crystal; symmetry; method; phonon-limited resistivity at 300 K [μΩ cm]
Fe₃Ni₂Cu₃; P4/mmm; ML-r2SCAN; 4.57
Hf₂ScCrSe₂; Pm; ML-r2SCAN; 96
Fe8Cu; I4/mmm; ML-PBEsol; 10.7
Ce₂ZrCu₉Pb₂; Pm3̄m; ML-r2SCAN; 42.0
Al₃Ni₆Ge₂P; I4̄2m; ML-PBEsol+SOC; 18.7
CaLa5Ga3; P63/mcm; ML-PBEsol+SOC; 205
Zr₁₀Si₃CN₁₅; Pm3̄m; ML-r2SCAN; 48
Sc₆NS₅; C2/m; ML-r2SCAN; 51
RbAg₂Au₃; Cmmm; ML-r2SCAN; 11.4
V5Ge4; Pnma; ML-r2SCAN; 160
SrNi₂Si₂; I4/mmm; ML-r2SCAN; 21.6
ScOsSi; P6̄2m; ML-r2SCAN; 74